Neural-network predictions for real and hypothetical materials:

Calculations on Co3Ti on amorphous Al2O3 with ML-r2SCAN meta-GGA (remark: a learned potential made the glass) yield an ideal work of separation with unrelaxed surfaces of 2.36 J/m^2.

With ML-r2SCAN meta-GGA, we obtain for the a-SiO$_2$/HfGa interface (remark: a learned potential made the glass) an ideal work of separation with unrelaxed surfaces of 1.11 J/m^2.

With ML-r2SCAN meta-GGA, we obtain for the a-Al$_2$O$_3$/Ru$_3$Mo interface, with 2 interfacial O atoms per nm² (remark: a learned potential made the glass) an ideal work of separation with unrelaxed surfaces of 1.86 J/m^2.

Calculations on the a-ZrO$_2$/Os$_3$Sr interface, with 4.5 interfacial O atoms per nm² with ML-r2SCAN meta-GGA (remark: a learned potential made the glass) yield an ideal work of separation with unrelaxed surfaces of 2.64 J/m^2.

Calculations on the a-HfO$_2$/crystalline TaZrN$_2$ interface with ML-r2SCAN meta-GGA (remark: a learned potential made the glass) yield an ideal work of separation with unrelaxed surfaces of 1.23 J/m^2.

Calculations on the a-Al$_2$O$_3$/V$_3$La interface with ML-r2SCAN meta-GGA (remark: a learned potential made the glass) yield an ideal work of separation with unrelaxed surfaces of 2.50 J/m^2.

Calculations on the a-Al$_2$O$_3$/crystalline CoWN$_2$ interface, with 7 interfacial O atoms per nm² with ML-r2SCAN meta-GGA (remark: a learned potential made the glass) yield an ideal work of separation with unrelaxed surfaces of 2.76 J/m^2.

Calculations on crystalline Rh3Pt on amorphous HfO2 with ML-r2SCAN meta-GGA (remark: a learned potential made the glass) yield an ideal work of separation with unrelaxed surfaces of 1.35 J/m^2.

With ML-r2SCAN meta-GGA, we obtain for the a-HfO$_2$/SbSi$_3$ interface, with 4.5 interfacial O atoms per nm² (remark: a learned potential made the glass) an ideal work of separation with unrelaxed surfaces of 2.76 J/m^2.

With ML-r2SCAN meta-GGA, we obtain for the a-ZrO$_2$/largely disordered Ru$_3$Sr interface (remark: a learned potential made the glass) an ideal work of separation with unrelaxed surfaces of 3.55 J/m^2.

With ML-r2SCAN meta-GGA, we obtain for the a-ZrO$_2$/Rh$_3$Sr interface (remark: a learned potential made the glass) an ideal work of separation with unrelaxed surfaces of 2.41 J/m^2.

With ML-r2SCAN meta-GGA, we obtain for the a-ZrO$_2$/largely disordered Pt$_3$La interface (remark: a learned potential made the glass) an ideal work of separation with unrelaxed surfaces of 3.05 J/m^2.

Calculations on the a-Al$_2$O$_3$/HfZr interface, with 7 interfacial O atoms per nm² with ML-r2SCAN meta-GGA (remark: a learned potential made the glass) yield an ideal work of separation with unrelaxed surfaces of 2.49 J/m^2.

Calculations on Ti3W on amorphous ZrO2 with ML-r2SCAN meta-GGA (remark: a learned potential made the glass) yield an ideal work of separation with unrelaxed surfaces of 4.30 J/m^2.

Calculations on the a-ZrO$_2$/VNi interface with ML-r2SCAN meta-GGA (remark: a learned potential made the glass) yield an ideal work of separation with unrelaxed surfaces of 3.07 J/m^2.

With ML-r2SCAN meta-GGA, we obtain for the a-Al$_2$O$_3$/crystalline Ti$_3$TaN$_4$ interface, with 7 interfacial O atoms per nm² (remark: a learned potential made the glass) an ideal work of separation with unrelaxed surfaces of 4.07 J/m^2.

Calculations on the a-SiO$_2$/Ti$_3$Lu interface with ML-r2SCAN meta-GGA (remark: a learned potential made the glass) yield an ideal work of separation with unrelaxed surfaces of 3.34 J/m^2.

With ML-r2SCAN meta-GGA, we obtain for crystalline V3Al on amorphous HfO2 (remark: a learned potential made the glass) an ideal work of separation with unrelaxed surfaces of 3.26 J/m^2.

With ML-r2SCAN meta-GGA, we obtain for the a-ZrO$_2$/crystalline MoWC$_2$ interface, with 7 interfacial O atoms per nm² (remark: a learned potential made the glass) an ideal work of separation with unrelaxed surfaces of 2.77 J/m^2.

Calculations on the a-ZrO$_2$/crystalline W$_3$TcN$_4$ interface, with 7 interfacial O atoms per nm² with ML-r2SCAN meta-GGA (remark: a learned potential made the glass) yield an ideal work of separation with unrelaxed surfaces of 3.77 J/m^2.

Calculations on the a-ZrO$_2$/crystalline PbTa interface with ML-r2SCAN meta-GGA (remark: a learned potential made the glass) yield an ideal work of separation with unrelaxed surfaces of 1.33 J/m^2.

With ML-r2SCAN meta-GGA, we obtain for the a-ZrO$_2$/Pd$_3$Au interface, with 7 interfacial O atoms per nm² (remark: a learned potential made the glass) an ideal work of separation with unrelaxed surfaces of 2.11 J/m^2.

Calculations on the a-HfSiO$_4$/crystalline MnRuC$_2$ interface, with 7 interfacial O atoms per nm² with ML-r2SCAN meta-GGA (remark: a learned potential made the glass) yield an ideal work of separation with unrelaxed surfaces of 1.35 J/m^2.

With ML-r2SCAN meta-GGA, we obtain for the a-SiO$_2$/Ru$_3$Mn interface (remark: a learned potential made the glass) an ideal work of separation with unrelaxed surfaces of 0.94 J/m^2.

Calculations on the a-HfO$_2$/crystalline RuTa interface, with 7 interfacial O atoms per nm² with ML-r2SCAN meta-GGA (remark: a learned potential made the glass) yield an ideal work of separation with unrelaxed surfaces of 2.91 J/m^2.

With ML-r2SCAN meta-GGA, we obtain for the a-SiO$_2$/CaTl interface (remark: a learned potential made the glass) an ideal work of separation with unrelaxed surfaces of 1.92 J/m^2.

With ML-r2SCAN meta-GGA, we obtain for the a-SiO$_2$/NiAu interface (remark: a learned potential made the glass) an ideal work of separation with unrelaxed surfaces of 0.11 J/m^2.

Calculations on the a-ZrO$_2$/Cu$_3$Pb interface with ML-r2SCAN meta-GGA (remark: a learned potential made the glass) yield an ideal work of separation with unrelaxed surfaces of 0.35 J/m^2.

With ML-r2SCAN meta-GGA, we obtain for the a-ZrO$_2$/crystalline AuNi interface (remark: a learned potential made the glass) an ideal work of separation with unrelaxed surfaces of 1.05 J/m^2.

Calculations on the a-HfO$_2$/IrAl interface with ML-r2SCAN meta-GGA (remark: a learned potential made the glass) yield an ideal work of separation with unrelaxed surfaces of 2.65 J/m^2.

With ML-r2SCAN meta-GGA, we obtain for the a-Al$_2$O$_3$/Co$_3$Os interface (remark: a learned potential made the glass) an ideal work of separation with unrelaxed surfaces of 1.72 J/m^2.

With ML-r2SCAN meta-GGA, we obtain for Mo3Tl on amorphous ZrO2 (remark: a learned potential made the glass) an ideal work of separation with unrelaxed surfaces of 1.02 J/m^2.